Estimates, from a fitted model

# ML-estimated highest phonon frequency [THz]; ML-estimated compression modulus [GPa]; ML-estimated rigidity [GPa]; ML-estimated coefficient of thermal conductivity [W/(m K)]; ML-estimated Debye temperature [K]
BaNaAs3O9 | 29.4 57 30 1.8 350
TiTbO3 | 19.2 166 73 3.1 470
Sc5Li9Se10S2 | 11.9 47.6 30 1.9 320
Al8Ba14Ge3 | 7.02 24.6 13 0.61 170
ReCs2I6 | 5.67 11.8 5.9 0.55 96
ScYC2S7 | 36.6 30.1 15 1.8 270
Sn2Cs3I9 | 4.78 11.4 5.7 0.30 100
Ca3.75Tb0.25Bi3 | 5.95 41.5 21 0.77 180